Mg₂InPd₈ in C2/m / ML-r2SCAN meta-GGA / σ_abs/V for a small spherical nanoparticle in water at λ = 400–700 nm 19.8 μm²/μm³
Mn₆Ge₃Sb₃Pd₅Rh₉ in P3m1 / ML-r2SCAN meta-GGA / σ_abs/V for a small spherical nanoparticle in water at λ = 400–700 nm 14.4 μm²/μm³
Cs₇Ag₁₀Ge₂Ir₄ in P4/mmm / ML-r2SCAN meta-GGA / σ_abs/V for a small spherical nanoparticle in water at λ = 400–700 nm 16.2 μm²/μm³
Hf6Cu4NiP10 in P63cm / ML-r2SCAN+rVV10 / σ_abs/V for a small spherical nanoparticle in water at λ = 400–700 nm 12.8 μm²/μm³